Surrogate-model predictions

When TaN(11-20) [P-6m2]/tetragonal ZrO2(001) is calculated with ML-predicted r²SCAN+rVV10 (remark: this method failed a lab check: work of separation), the work of separation is 2.16 J/m². When orthorhombic BaPd(010)/antifluorite Mg2Si(110) is calculated with ML-predicted r²SCAN+rVV10 (remark: this method failed a lab check: work of separation), the work of separation is 0.97 J/m². When fcc Rh(100)/brownmillerite Ba2In2O5(100) is calculated with ML-predicted r²SCAN+rVV10 (remark: this method failed a lab check: work of separation), the work of separation is 2.47 J/m². When cubic BeSe(110)/rhombohedral Ge4As2Te7(0001) is calculated with ML-predicted r²SCAN+rVV10, the work of separation is 0.25 J/m².